# Machine-learning estimates for possibly hypothetical materials

Formula & Method & Remark & Work of separation W_sep [J m⁻²] \\
\hline
In(101) [I4/mmm] on RbCl(100) [Fm-3m] & ML-r²SCAN+rVV10 & this method failed a lab check & 0.25 \\